Surrogate-model predictions for possibly hypothetical materials.

[ML-hybrid DFT (HSE06)] Nd9Mn7O21 (R-3c): electronic permittivity = 4.72
[ML-hybrid DFT (HSE06)] Ba3YGa3N6 (Cc, No. 9): electronic permittivity = 5.76
[ML-DFT (r2SCAN)] CaHf6MgTi2O18 (Pm): electronic permittivity by r2SCAN = 4.65
[ML-r²SCAN+U and HSE06] Li10Mg3V2Se6O30 (P21/c): electronic permittivity = 2.79
[ML-r²SCANh] Na2Hf(CN2)3 (R-3c, No. 167): electronic permittivity = 3.37
[ML-DFT (r2SCAN)] BaZn2F6 (P-31m, No. 162): electronic permittivity = 2.20
[ML-DFT (r2SCAN)] Zr4NpBi3PbO17 (C2/m, No. 12): electronic permittivity = 5.72
[ML-r²SCAN and r²SCAN+rVV10] BaMnSiSe4 (P2_1/m, No. 11): electronic permittivity = 5.88
[ML-r²SCAN+U and HSE06] Ca2CrNbO6 (P2_1/c, No. 14): electronic permittivity = 4.60
[ML-r²SCAN+U and HSE06] CaMnFe4O8 (F-43m, No. 216): electronic permittivity = 4.77
[ML-DFT (r2SCAN)] Cd4Si3Hg2Te6Se6 (P1): electronic permittivity by r2SCAN = 7.93
[ML-hybrid DFT (HSE06)] Ba4Fe11O12 (I-4m2, No. 119): electronic permittivity = 5.89
[ML-r²SCAN+U and HSE06] CsGd24Pb3NO41 (I4_1md, No. 109): electronic permittivity = 3.91
[ML-DFT (r2SCAN)] Tl2ZnInAlSe5 (P222): electronic permittivity by r2SCAN = 7.70
[ML-DFT (r2SCAN)] Ag3Mg2SbO6 (R-3c, No. 167): electronic permittivity = 4.79
[ML-DFT (r2SCAN)] MgCd7Te16 (P-4): electronic permittivity by r2SCAN = 9.4
[ML-hybrid DFT (HSE06)] La3TeSe2ClF2 (P-1): electronic permittivity = 5.88
[ML-hybrid DFT (HSE06)] Zr6O11(OH)2 (C2/m, No. 12): electronic permittivity = 3.84
[ML-hybrid DFT (HSE06)] Na21Mg4Tl3Se2S14 (P-3m1, No. 164): electronic permittivity = 4.06
[ML-HSE06, on the structure from r²SCAN] Al2Te3 (P61): electronic permittivity in HSE06 = 6.77
[ML-DFT (r2SCAN)] Ag7MnV7SiF48 (C2/m, No. 12): electronic permittivity = 3.21
[ML-DFT (r2SCAN)] Al4Cd15HgTe22 (Pccm, No. 49): electronic permittivity by r2SCAN = 7.38
[ML-DFT (r2SCAN)] NaLi2SbO4 (Pmn2_1, No. 31): electronic permittivity = 2.80
[ML-DFT (r2SCAN)] PbGe3O8 (C2/m, No. 12): electronic permittivity by r2SCAN = 4.82
[ML-DFT (r2SCAN)] BiSc3(BO3)4 (R-3, No. 148): electronic permittivity = 3.91
[ML-DFT (r2SCAN)] BaSrP6O17 (P-1, No. 2): electronic permittivity = 2.52
[ML-hybrid DFT (HSE06)] BaSrTeS (P-62m, No. 189): electronic permittivity = 4.87
[ML-DFT (r2SCAN)] CsIn2RhS5 (R3m, No. 160): electronic permittivity by r2SCAN = 7.01
[ML-DFT (r2SCAN)] Ca2TiO4 (Pnma, No. 62): electronic permittivity = 3.24
[ML-HSE06, on the structure from r²SCAN+U] ZnCoP2O7 (C2, No. 5): electronic permittivity in HSE06 = 3.01
[ML-hybrid DFT (HSE06)] NaLa12Sn2VO24 (R3, No. 146): electronic permittivity = 3.86
[ML-DFT (r2SCAN)] KBaBi (F-43m): electronic permittivity by r2SCAN = 6.72